A fitted model's guesses for real and hypothetical materials

| Formula | Space group | Method | Result |
|---|---|---|---|
| LaZn₄Sn₂GeRh₂Au₂ | Pmm2 | ML-r²SCAN | interband contribution to ε_2 at 1.25 eV 27 |
| In₀.₅Al₀.₅As–In₀.₁₂₅Ga₀.₈₇₅As₀.₁₂₅Sb₀.₈₇₅ heterointerface (substrate: InAs(110)) | - | ML-HSE06+SOC | predicted E_g(In₀.₅Al₀.₅As) 0.8 eV |
| Y₆MgS₈ | Fm3̄m | ML-r²SCAN | bare intraband plasma frequency ħω_p 4.4 eV |
| AgGaSeS | Cc | ML-r2SCAN+rVV10 and r2SCAN | highest electromechanical coupling k² in the thickness-shear mode 5 % |